formula, space group, system, functional, VBM depth below vacuum [eV]
(231)-oriented ordered PbTe0.2S0.8 surface, I4/m, from the bulk band edges, ML-r2SCAN meta-GGA, 4.50
SnF3, Fm-3m, "(331) surface, from the bulk band edges", ML-r2SCAN meta-GGA, 7.55